A fitted model's guesses for real and hypothetical materials (not calculations):

We ran ML-r²SCAN on Ca8Te3P2SBr2 in P-1, #2 and found that its formation enthalpy is -1.92 eV per atom.